| compound | symmetry | functional | shear modulus [GPa] |
|---|---|---|---|
| Mg2Pd3Sn2 intermetallic | No. 160 | ML-DFT (r2SCAN) | 36.4 |